Approximate values from a learned model for possibly hypothetical materials

With ML-HSE06, we obtain for Rb₃MnI₅ (No. 164) an ε_inf of 3.1. Calculations on an InGaAs₂ channel with an a-Nd₀.₆Sc₀.₄O₁.₂₉N₀.₁₄ dielectric with ML-r2SCAN with hybrid band edges (remark: a learned potential made the glass; this method failed a lab check; 4f levels left out) yield a conduction band lineup (Nd₀.₆Sc₀.₄O₁.₂₉N₀.₁₄ measured from InGaAs₂) of 2.4 eV.